Estimates, from a fitted model

For each compound: ML-estimated atomic volume Ω [Å^3]; ML-estimated fusion temperature [K]
RbLi2B6BrO10 = 11.8 1130
K4Ru2OCl10 = 26 644
Al0.38Ga0.62P = 20 1784
Ca0.8Fe0.2HBr = 19.1 1042
Ba8CaNi4Re3O24 = 13.2 1936
Fm-3m Rb3CeF6 = 22 1210
Tb3HoBP6Pd9 = 16.0 1569
P-1 KCoH4Cl3O2 = 15.2 564
K2H6PtO6 = 10.6 727
Fm-3m Cs2RbSbF6 = 22 840
P2_1/c Sc2ZnB4O10 = 9.2 1582
BaFBiSe2 = 27 1208
HfMo3ZnO12 = 15.6 1395
P-1 Cs11Al5.9Ga0.1Bi9 = 42 855
Cs3NiAgCl6 = 31 778
Rb5SiP3 = 33 975